Provenance: each value below was estimated by a machine-learned model emulating the named method, and none was calculated or measured. Some random noise has been added.

Estimated pair dissociation energy (energy needed to split the neutral pair into isolated neutral defects) for the Fe-on-Ga substitution immediately neighbouring one Co atom in an interstitial position in zinc-blende GaAs (ML-HSE06): about 1.0 eV.
The ML-HSE06 value of the binding energy (energy released when two neutral defects form a neutral pair) for the La vacancy paired with Sb occupying one Al site at nearest-neighbour distance in rhombohedral LaAlO3 is 5.4 eV.
According to ML-HSE06, the defect-pair binding energy (all species neutral, positive for attraction) for substitutional Si on the S site immediately neighbouring Sc substituting for Mo in bulk 2H-MoS2 equals 0.1 eV.
The ML-HSE06 neutral-pair binding energy for zinc-blende GaSb containing one Cu atom in place of a host Ga atom and one Pd atom in an interstitial position as nearest neighbours is about 0.86 eV.
Property: binding energy (cost of moving the two defects far apart, all species neutral); system: the Fe_W substitutional defect and one W atom adsorbed on the sheet on neighbouring sites in monolayer WSe2; ML-HSE06 value: about 2.4 eV.
Evaluating the neutral-pair binding energy for the nearest-neighbour configuration of the F interstitial and an interstitial Ni atom in WSe2 (P63/mmc) with ML-HSE06 gives about 1.3 eV.
If you need the pair binding energy (neutral charge states, negative if unbound) for S on the O sublattice and Cl on the O sublattice on neighbouring sites in BeO (P63mc), ML-HSE06 gives -0.23 eV.
Applied to rutile GeO2 with a single S interstitial sitting right next to a single Pd interstitial (remark: all defects neutral), ML-HSE06 gives the defect-defect binding energy as about 3.4 eV.
